{"compound": "Ba3Mg2Mo5P5", "space_group": "Cm", "method": "ML-r2SCAN+rVV10", "estimated energy gap [eV]": 0.00}
{"compound": "interface between W5Si3 and GaN(0001)", "method": "ML-r2SCAN with HSE06 band edges", "remark": "this method failed a lab check", "electron injection barrier [eV]": 0.92}
{"compound": "FeNbO3", "space_group": "R-3", "system": "(0001) surface", "method": "ML-RPBE", "E_ads of CH3 (RPBE) [eV]": 0.62}
{"compound": "crystalline Cr3Hf/amorphous HfO2", "method": "ML-r2SCAN", "remark": "a learned potential made the glass; this method failed a lab check", "effective metal work function [eV]": 3.67}
{"compound": "Au host with Hg solute at T = 850 K", "method": "ML-r2SCAN", "grain boundary segregation free energy [eV]": -0.25}
{"compound": "Ag4Pd11Pt2", "space_group": "No. 186", "method": "ML-r2SCAN", "incompressibility [GPa]": 168}
{"compound": "non-crystalline silicon-antimony-selenium (7 at.% Si, 17 at.% Sb and 76 at.% Se)", "method": "ML-r2SCAN+D3", "remark": "a learned potential made the glass", "energy of formation [eV atom⁻¹]": -0.11}
{"compound": "interface between Nb3Pt and 4H-SiC(0001)", "method": "ML-r2SCAN", "energy per unit interface area [J/m^2]": 1.60}
{"compound": "β-In0.5Ga1.5O3/β-Al1.25Ga0.75O3 on β-Ga2O3(001)", "method": "an ML model of a dielectric-dependent hybrid + SOC", "remark": "this method failed a lab check", "valence band offset E_v(β-In0.5Ga1.5O3) − E_v(β-Al1.25Ga0.75O3) [eV]": 0.33}
{"compound": "YInS2", "space_group": "No. 160", "method": "ML-r2SCAN", "static ε_r": 44.0}
{"compound": "CdSe0.1875Te0.8125/In0.875Ga0.125Sb on In0.8125Al0.1875Sb(001)", "method": "ML-HSE06 + SOC", "remark": "this method failed a lab check", "valence band offset E_v(CdSe0.1875Te0.8125) − E_v(In0.875Ga0.125Sb) [eV]": -0.73}
{"compound": "Sr3Ru on amorphous ZrO2 with 4.5 O/nm² between them", "method": "ML-r2SCAN", "remark": "a learned potential made the glass", "unrelaxed work of separation [J/m^2]": 3.11}
{"compound": "Mn10Al3Fe6P10", "space_group": "No. 20", "method": "ML-r2SCAN", "Drude plasma frequency [eV]": 1.39}
{"compound": "Sm2O2S", "space_group": "Fddd", "system": "interstitial H", "method": "an ML model of the study of a defect (r2SCAN, against HSE06's band edges)", "remark": "further charges may be stable", "formation energy of the defect with the Fermi level at mid-gap, under growth conditions that favour it [eV]": 1.28}
{"compound": "InTa2N2", "space_group": "No. 36", "method": "ML-r2SCAN", "shear modulus [GPa]": 86}
{"compound": "amorphous Cr61S39", "method": "ML-r2SCAN with HSE06's shift", "remark": "a learned potential made the glass; this method failed a lab check", "estimated optical gap E_opt from Tauc extrapolation [eV]": 2.51}